compound & space group & theory & result \\
\hline
RbBi$_{5}$SbP$_{6}$O$_{27}$ & R3, #146 & ML-r2SCAN+U shifted to the HSE06 gap & refractive index at 589 nm (across c) 2.0 \\
AgCuGaF$_{6}$ & C2/c, #15 & ML-DFT-r2SCAN & predicted gap slope with log volume 3.1 eV \\